# A fitted model's guesses for real and hypothetical materials

- a-Ge40Si5Se55: ML-r2SCAN+rVV10 (remark: a learned potential made the glass) CN_avg 2.9
- Al3Ni2Ho5 (space group Cmcm, no. 63): ML-r2SCAN meta-GGA density 7.78 g cm⁻³
- GaP0.5Sb0.5/Zn0.3125Mg0.6875Te on MgS0.3125Te0.6875(001): ML-HSE06 with spin–orbit coupling predicted band gap of Zn0.3125Mg0.6875Te 2.45 eV
- C9H18Cl4N3O2P3 (space group P-1, no. 2): ML-r2SCAN meta-GGA r2SCAN band gap before spin-orbit correction 4.84 eV
- Fe2Li2Rb4O5 (space group C2/m, no. 12): ML-r2SCAN+U and HSE06 ionic part of the relative permittivity 7.1
- IrNb3B3 (space group Cmcm, no. 63): ML-r2SCAN meta-GGA 650 nm reflectance 57.0 %
- AgY2LiTe4 (space group P21, no. 4): ML-r2SCAN+rVV10 vib. free energy (298 K) -54 meV/atom
- Pb2Cu6InY9 (space group P-4m2, no. 115): ML-r2SCAN meta-GGA electrical resistivity times electron mean free path (ρ·λ) for transport along the best axis 19.5 ×10⁻¹⁶ Ω m²